README: all listed values are machine-learned estimates of what the stated method would give and should not be cited as calculations or measurements. Some random noise has been added.

Checked the ML-predicted HSE06 complex binding energy for neutral pair from neutral constituents (isolated defects minus complex) for the Bi_{Si}-Zn_{Si} complex in zinc-blende SiGe (ordered alloy phase) and got about 1.7 eV.
We report the ML-predicted HSE06 neutral-interstitial binding energy for an interstitial Fe atom trapped by the Sn3V complex in diamond-cubic Ge (Fd-3m) as 2.49 eV.
As for the O_i defect bound to the ZnV complex in Si, the capture energy (drop in energy on adding one neutral interstitial to the neutral cluster) with ML-predicted HSE06 comes out at 2.26 eV.
According to ML-predicted HSE06, the association energy (neutral pair from neutral constituents, positive = bound) for a Mn interstitial complexed with a Ni interstitial in germanium equals 1.3 eV.
Within ML-predicted HSE06, the binding energy (positive if they attract) (between neutral defects) for N on Ge's site next to S on Ge's site in diamond-cubic Ge (Fd-3m) comes to 2.2 eV.
Density functional theory with ML-predicted HSE06 puts the total binding energy (fully separated minus clustered, neutral charge states throughout) for a monovacancy with two Se and one Mg substituted in its first shell in silicon-I at about 7.81 eV.
The ML-predicted HSE06 functional places the attachment energy (one extra neutral interstitial joining a neutral cluster, positive if bound) for a vacancy decorated with one Sb on adjacent substitutional sites in silicon-I with interstitial Al attached at about 5.5 eV.
According to ML-predicted HSE06, the Eb (> 0 is attractive) for neutral defects for a Pt–Cu defect pair (Pt(i)–Cu(i)) in Si equals about 0.67 eV.
For a Li atom occupying a Ge lattice site neighboring a Fe atom occupying a Ge lattice site (Li_Ge–Fe_Ge) in zinc-blende Si0.5Ge0.5 (modeled as an ordered alloy), the ML-predicted HSE06 binding energy Eb for neutral defects (> 0 is attractive) is about 1.01 eV.
The ML-predicted HSE06 functional places the pair binding energy for neutral pair from neutral constituents (energy cost of separating the pair) for Be on Ge's site next to Te on Ge's site in diamond-cubic Ge (Fd-3m) at about 1.9 eV.
We consider N on Si's site next to interstitial Nb in diamond cubic Si (Fd-3m), for which the ML-predicted HSE06 binding energy (positive if they attract) (between neutral defects) is 1.6 eV.
